Rough figures, taken from calculations and perturbed at random

approximate DFT-HSE06 run on AlAs, vacancy–carbon defect pair (Va_As–C_As) finished: (0/-2) transition level above the valence band = 1.82 eV
approximate DFT-HSE06 run on GaN, carbon–carbon defect pair (C_Ga–C_Ga) finished: (-1/-2) double acceptor level above the valence band = 3.22 eV
approximate DFT-HSE06 run on zincblende BAs, vacancy–vacancy defect pair (Va_B–Va_As) (remark: v_As–v_B(-1) can rearrange into a lower defect; v_As–v_B(-2) can rearrange into a lower defect; v_As–v_B can rearrange into a lower defect) finished: (-1/-2) double acceptor level above the valence band = 0.88 eV
approximate DFT-HSE06 run on InGaZnO₄ in P2/m, fluorine–tungsten defect pair (Fᵢ–W_In), an ordered alloy finished: (+2/+1) double donor level above the valence band = 2.53 eV
approximate DFT-HSE06 run on AlN, zinc–calcium defect pair (Zn_Al–Ca_Al) finished: (+1/0) donor level above the valence band = 0.36 eV
approximate DFT-HSE06 run on HfO₂ in Pca2₁, carbon–carbon defect pair (C_O–C_O) (remark: a level of C_O–C_O may be missing) finished: (+1/0) donor level above the valence band = 3.11 eV
approximate DFT-HSE06 run on cubic Y2O3 in Ia-3, Si on Y's site next to Zr on Y's site finished: (0/-1) acceptor level above the valence band = 5.25 eV
approximate DFT-HSE06 run on HfZrO4 in Pc, vacancy of Hf next to a vacancy of O, an ordered alloy finished: (-2/-3) triple acceptor level above the valence band = 5.11 eV